formula & space group & functional & density of states at the Fermi level [per eV per atom] \\
\hline
Al$_3$Au$_4$CaSr$_2$ & #115 & ML-r2SCAN & 0.516 \\
B$_2$ScW & #38 & ML-r2SCAN & 0.330 \\
AgCoNi$_2$Rh & #119 & ML-r2SCAN & 0.77 \\
Ge$_6$Ru$_6$Sc & #191 & ML-r2SCAN & 0.485 \\
Ge$_4$Ir$_{16}$Ni$_2$Pd$_5$Rh$_8$ & #65 & ML-r2SCAN & 0.87 \\
Rh3Bi12Cl2 & Fddd & ML-r2SCAN+rVV10 & 0.251 \\
Ga$_2$IrMgPt & #129 & ML-r2SCAN & 0.316 \\
NiSe$_9$W$_5$ & #119 & ML-r2SCAN+rVV10 & 0.241 \\
Lu5Mn3Rh3Se16 & F-43m & ML-r2SCAN+rVV10 & 0.277 \\
LaVSn & P4/nmm & ML-r2SCAN & 0.462 \\
Ba$_2$Bi$_3$Co$_5$ & #10 & ML-r2SCAN & 0.471 \\
GaInMg$_2$ & #123 & ML-r2SCAN & 0.342 \\
CuMgRhTi & #216 & ML-r2SCAN & 0.75 \\
Pr₃Al₃CuAg₂ & P-62m & ML-r2SCAN & 0.614 \\
CaCu$_2$La$_3$Mg$_8$Rh$_2$ & #15 & ML-r2SCAN & 0.629 \\
CrHf$_3$Ru$_2$ & #123 & ML-r2SCAN & 0.414 \\